Estimates for ideal, clean interfaces

ML-r2SCAN+rVV10 gives VN(100) on top of MgGeO3(110) (remark: this method failed a lab check: work of separation) a work of separation of 0.8 J/m².

ML-r2SCAN+rVV10 predicts that PrH2(111) on top of Ca3AsN(110) (remark: this method failed a lab check: work of separation) has a work of separation of 0.8 J/m².